ML estimates for known or invented materials (not first-principles results).

Sb3W/a-HfSiO4 by ML-r2SCAN meta-GGA (remark: a learned potential made the glass) -> unrelaxed work of separation 0.15 J/m²
largely disordered NiPb/a-HfSiO4 by ML-r2SCAN meta-GGA (remark: a learned potential made the glass) -> unrelaxed work of separation 0.23 J/m²
largely disordered Y3Mo on amorphous Al2O3 by ML-r2SCAN meta-GGA (remark: a learned potential made the glass) -> unrelaxed work of separation 4.29 J/m²
Au3Ca/a-HfO2 by ML-r2SCAN meta-GGA (remark: a learned potential made the glass) -> unrelaxed work of separation 1.87 J/m²
crystalline Ag3Ir/a-ZrO2, with 2 interfacial O atoms per nm² by ML-r2SCAN meta-GGA (remark: a learned potential made the glass) -> unrelaxed work of separation 1.89 J/m²
Os3V/a-HfO2 by ML-r2SCAN meta-GGA (remark: a learned potential made the glass) -> unrelaxed work of separation 2.69 J/m²
Mn3Mo/a-Al2O3, with 7 interfacial O atoms per nm² by ML-r2SCAN meta-GGA (remark: a learned potential made the glass) -> unrelaxed work of separation 1.81 J/m²
GaPb on amorphous Al2O3 with 4.5 O/nm² between them by ML-r2SCAN meta-GGA (remark: a learned potential made the glass) -> unrelaxed work of separation 2.05 J/m²